Output of a DFT surrogate for materials that may not exist (not calculations):

| Crystal | Space group | Case | Method | Remark | Defect formation energy at mid-gap [eV] |
|---|---|---|---|---|---|
| indium(III) telluride | Cc | In(Te), under the most favorable growth conditions for the defect | ML-r²SCAN+rVV10 with HSE06 band edges | further charges may be stable | 1.54 |